compound & theory & remark & estimated Tauc optical gap [eV] \\
\hline
non-crystalline Sb$_{22}$Ge$_{20}$Te$_{58}$ & ML-r2SCAN with HSE06's shift & a learned potential made the glass; this method failed a lab check & 0.56 \\
amorphous Nb66Al13P13B8 oxide & ML-r2SCAN with HSE06's shift & a learned potential made the glass; this method failed a lab check & 4.28 \\
non-crystalline Sb$_{15}$Se$_{50}$Te$_{35}$ & ML-r2SCAN with HSE06's shift & a learned potential made the glass; this method failed a lab check & 0.78 \\
amorphous Ga84Zn12B4 oxide & ML-r2SCAN with HSE06's shift & a learned potential made the glass; this method failed a lab check & 3.28 \\
non-crystalline 68SiO$_2$–28.9TiO$_2$–3.1Al$_2$O$_3$ (mol%) & ML-r2SCAN with HSE06's shift & a learned potential made the glass; this method failed a lab check & 4.75 \\
non-crystalline Zr$_{0.58}$Hf$_{0.3}$La$_{0.12}$O$_{0.97}$N$_{0.647}$ & ML-r2SCAN with HSE06's shift & a learned potential made the glass; this method failed a lab check & 3.24 \\
non-crystalline 50.3HfO$_2$–47.2SiO$_2$–2.6La$_2$O$_3$ (mol%) & ML-r2SCAN with HSE06's shift & a learned potential made the glass; this method failed a lab check & 5.97 \\
amorphous Ti69Cu31 oxide & ML-r2SCAN with HSE06's shift & a learned potential made the glass; this method failed a lab check & 3.76 \\
amorphous Ge75Y17Zr8 oxynitride with 47% N & ML-r2SCAN with HSE06's shift & a learned potential made the glass; this method failed a lab check & 3.43 \\
non-crystalline AlO$_{1.11}$N$_{0.26}$ & ML-r2SCAN with HSE06's shift & a learned potential made the glass; this method failed a lab check & 4.78 \\
non-crystalline 74.9SiO$_2$–18.2MgO–7Na$_2$O (mol%) & ML-r2SCAN with HSE06's shift & a learned potential made the glass; this method failed a lab check & 6.35 \\
non-crystalline 57TiO$_2$–43HfO$_2$ (mol%) & ML-r2SCAN with HSE06's shift & a learned potential made the glass; this method failed a lab check & 4.15 \\
non-crystalline As$_{26}$Sb$_7$Te$_{32}$S$_{35}$ & ML-r2SCAN with HSE06's shift & a learned potential made the glass; this method failed a lab check & 0.97 \\
non-crystalline As$_{34}$Se$_{66}$ & ML-r2SCAN with HSE06's shift & a learned potential made the glass; this method failed a lab check & 1.56 \\
non-crystalline 76Bi$_2$O$_3$–24Ta$_2$O$_5$ (mol%) & ML-r2SCAN with HSE06's shift & a learned potential made the glass; this method failed a lab check & 3.47 \\
non-crystalline 84.4SiO$_2$–8.7Y$_2$O$_3$–6.9Al$_2$O$_3$ (mol%) & ML-r2SCAN with HSE06's shift & a learned potential made the glass; this method failed a lab check & 6.66 \\